Estimates from a network trained on simulations for materials that may not exist

ML-r2SCAN+rVV10 shifted to the HSE06 gap predicts that Pb2(BF4)F3 in R-3m, No. 166 has a birefringence value (Δn) at λ = 589 nm of 0.017.

ML-r2SCAN shifted to the HSE06 gap predicts that LuMg2Cd6WO12F in P-1, No. 2 has a birefringence value (Δn) at λ = 589 nm of 0.04.

ML-r2SCAN+rVV10 shifted to the HSE06 gap gives Cr15Ta16TeO88 in R3m, No. 160 a birefringence value (Δn) at λ = 589 nm of 0.016.

ML-r2SCAN shifted to the HSE06 gap gives RbGaAs2O7 in P-1, No. 2 a birefringence value (Δn) at λ = 589 nm of 0.03.

ML-r2SCAN+rVV10 shifted to the HSE06 gap gives Ba5Al2S8 in Cmce, No. 64 a birefringence value (Δn) at λ = 589 nm of 0.023.

ML-r2SCAN shifted to the HSE06 gap gives Ga4PtO8 in C2/m a birefringence value (Δn) at λ = 589 nm of 0.12.

ML-r2SCAN+U shifted to the HSE06 gap predicts that CuTiAu2O6 in C2/c, No. 15 has a birefringence value (Δn) at λ = 589 nm of 0.5.

ML-r2SCAN+rVV10 shifted to the HSE06 gap gives Tl5S2Cl in I4/mcm, No. 140 a birefringence value (Δn) at λ = 589 nm of 0.17.

ML-r2SCAN shifted to the HSE06 gap gives Ra3Ga3Ge2SbO14 in P-1, No. 2 a birefringence value (Δn) at λ = 589 nm of 0.025.

ML-r2SCAN shifted to the HSE06 gap gives Sr2SeS in P4/nmm a birefringence value (Δn) at λ = 589 nm of 0.0022.

ML-r2SCAN+rVV10 shifted to the HSE06 gap predicts that Rb7Nb2BiSe9S in P1, No. 1 has a birefringence value (Δn) at λ = 589 nm of 0.07.

ML-r2SCAN+rVV10 shifted to the HSE06 gap predicts that Rb2LaYSe4 in P2/m, No. 10 has a birefringence value (Δn) at λ = 589 nm of 0.15.

ML-r2SCAN shifted to the HSE06 gap predicts that Al(IO3)3 in P63, No. 173 has a birefringence value (Δn) at λ = 589 nm of 0.13.

ML-r2SCAN shifted to the HSE06 gap predicts that In2MoO6 in P21/c has a birefringence value (Δn) at λ = 589 nm of 0.13.

ML-r2SCAN shifted to the HSE06 gap+SOC gives RbTlPb2Cl6 in R3, No. 146 a birefringence value (Δn) at λ = 589 nm of 0.05.

ML-r2SCAN+U shifted to the HSE06 gap predicts that Mn2CrTi2O8 in P1 has a birefringence value (Δn) at λ = 589 nm of 0.18.

ML-r2SCAN+rVV10 shifted to the HSE06 gap predicts that Ba2ZnO2Cl2 in I4/mmm, No. 139 has a birefringence value (Δn) at λ = 589 nm of 0.03.

ML-r2SCAN+rVV10 shifted to the HSE06 gap gives Cd2AsI in Pmm2, No. 25 a birefringence value (Δn) at λ = 589 nm of 0.12.

ML-r2SCAN shifted to the HSE06 gap gives ordered Na1.5Li0.5TcS3 in C2/m, No. 12 a birefringence value (Δn) at λ = 589 nm of 0.9.

ML-r2SCAN shifted to the HSE06 gap predicts that ReAlSi in I4mm, No. 107 has a birefringence value (Δn) at λ = 589 nm of 0.4.

ML-r2SCAN shifted to the HSE06 gap+SOC predicts that CsTlCdCl6 in P312, No. 149 has a birefringence value (Δn) at λ = 589 nm of 0.017.

ML-r2SCAN+rVV10 shifted to the HSE06 gap gives TlScSnSe4 in P21, No. 4 a birefringence value (Δn) at λ = 589 nm of 0.3.

ML-r2SCAN shifted to the HSE06 gap predicts that LaAlF6 in I-4, No. 82 has a birefringence value (Δn) at λ = 589 nm of 0.008.

ML-r2SCAN+rVV10 shifted to the HSE06 gap predicts that SiH30C26SN8O6 in P6322, No. 182 has a birefringence value (Δn) at λ = 589 nm of 0.22.

ML-r2SCAN shifted to the HSE06 gap predicts that Ni10MgO2(PO4)6 in P-1, No. 2 has a birefringence value (Δn) at λ = 589 nm of 0.03.

ML-r2SCAN shifted to the HSE06 gap+SOC gives Bi2Se2O in R3m, No. 160 a birefringence value (Δn) at λ = 589 nm of 0.6.

ML-r2SCAN shifted to the HSE06 gap gives ordered Cs0.75Na0.25Be4As3 in P4/mmm, No. 123 a birefringence value (Δn) at λ = 589 nm of 0.14.

ML-r2SCAN+rVV10 shifted to the HSE06 gap gives fluorite-type RaF2 a birefringence value (Δn) at λ = 589 nm of 0.0013.

ML-r2SCAN+rVV10 shifted to the HSE06 gap predicts that N38H32As2 in C2, No. 5 has a birefringence value (Δn) at λ = 589 nm of 0.13.

ML-r2SCAN+U+rVV10 shifted to the HSE06 gap predicts that SnHCl3 in P-1, No. 2 has a birefringence value (Δn) at λ = 589 nm of 0.14.

ML-r2SCAN+rVV10 shifted to the HSE06 gap predicts that Li2NaAs in P63/mmc, No. 194 has a birefringence value (Δn) at λ = 589 nm of 0.18.

ML-r2SCAN+rVV10 shifted to the HSE06 gap gives Ba2BiAuSe2S2F2 in P4/mmm a birefringence value (Δn) at λ = 589 nm of 1.2.